Surrogate-model predictions

ML-estimated HSE06 predicts that Ag migration by the interstitial mechanism in ZrO2 [P42/nmc] (tetragonal, charge +1) has a migration barrier of 1.53 eV.